Surrogate-model predictions

surrogate r2SCAN+rVV10 predicts that Pnma PdGe(011) on P4/nmm ZrSiSe(001) has a work of separation of 0.57 J/m².
surrogate r2SCAN+rVV10 gives molybdenum monocarbide (11-20) deposited on nickel carbide (01-12) a work of separation of 4.16 J/m².
surrogate r2SCAN+rVV10 predicts that Mo3Al2C(110) deposited on cubic strontium zirconate (110) (remark: this method failed a lab check: work of separation) has a work of separation of 1.82 J/m².
surrogate r2SCAN+rVV10 gives P-3m1 Ta2C(01-11) on P6/mmm YCu5(10-10) a work of separation of 2.9 J/m².
surrogate r2SCAN+rVV10 predicts that platinum manganese (001) deposited on cobalt distannide (101) has a work of separation of 2.61 J/m².
surrogate r2SCAN+rVV10 gives Ta2Ni(110) deposited on tantalum(110) a work of separation of 5.1 J/m².
surrogate r2SCAN+rVV10 predicts that Pmmn TaNi3(010) on Cmcm ZrSi2(021) has a work of separation of 4.52 J/m².
surrogate r2SCAN+rVV10 predicts that hafnium diboride (10-11) deposited on molybdenum phosphide (10-10) has a work of separation of 3.15 J/m².
surrogate r2SCAN+rVV10 gives copper gallium diselenide (110) deposited on strontium hafnate (010) a work of separation of 0.78 J/m².
surrogate r2SCAN+rVV10 gives zirconium pentatelluride (010) deposited on aluminum arsenide (111)A (remark: this method failed a lab check: work of separation) a work of separation of 0.42 J/m².
surrogate r2SCAN+rVV10 predicts that P63/m Nb3S4(10-10) on P4mm BaTiO3(110) (remark: this method failed a lab check: work of separation) has a work of separation of 1.39 J/m².
surrogate r2SCAN+rVV10 predicts that Pbcn FeAl3Si2(001) on I4/mcm Ta2Ni(110) has a work of separation of 4.67 J/m².
surrogate r2SCAN+rVV10 gives Pm-3m Cu3Au(100) on P-4m2 Si3Ge(110) [diamond structure (100)] (remark: this method failed a lab check: work of separation) a work of separation of 2.96 J/m².
surrogate r2SCAN+rVV10 predicts that P-3m1 CaMg2N2(10-11) on R-3m RbPrSe2(10-11) has a work of separation of 0.43 J/m².
surrogate r2SCAN+rVV10 predicts that YAg(100) deposited on silica(001) (I-42d) (remark: this method failed a lab check: work of separation) has a work of separation of 3.46 J/m².
surrogate r2SCAN+rVV10 gives Nb3B4(001) deposited on gold(110) a work of separation of 3.57 J/m².